Estimates, from a fitted model

# ML-estimated volume per atom [Å³]; ML-estimated total thermal conductivity [W m⁻¹ K⁻¹]
EuSb₂H₂CO₆ | 13.6 1.37
Li2C3NF3 | 11.0 2.55
Mo₂SiRh | 14.0 16.6
YTbP₂O₈ | 12.2 6.3
P21/c CsAgN2O6 | 15.8 0.69
PrNdI₄ | 38 0.99
Ca6CoO8 | 13.2 4.80
GeSbSe₃ | 27 1.03
CrHo | 21 4.54
TcIr₃O₈ | 10.8 15.1
Ba21Cd4Bi18 | 40 0.64
CsPH₉C₄O₃F | 11.2 1.15
CdAs12P4S12Cl | 26 1.11
RbGeAsO₅ | 14.8 2.55
KPb₄H₁₈SClO₁₆ | 11.6 0.69
Fm3̄m Ce₂MgTl | 30 1.56
ZrSb | 24 10.4
Cu₃Bi₆O₁₀I | 17.4 0.91
P6/mmm GdNi₃B₂ | 11.6 27.8
P4₂/mnm NiIr₂O₆ | 10.4 17.5
H2O5Se2 | 12.4 1.84
CaZn₂Bi₂O₆ | 15.0 1.35
P6/mmm MnHg₂ | 19.7 12.5
CaYFe₂O₆ | 11.2 3.27
TiPbCl₆ | 27 0.65
Rb₂LuTcO₆ | 14.9 2.34
KRb₂ScCl₆ | 31 1.04
RbGd(MoO4)2 | 16.1 2.42
F-43m MgTaO | 12.7 15.1
CoMoHSeO₇ | 12.5 1.72
Na₂Re₃Se₆ | 22 1.53
H₅MnSi₆IN₂O₄ | 15.8 2.50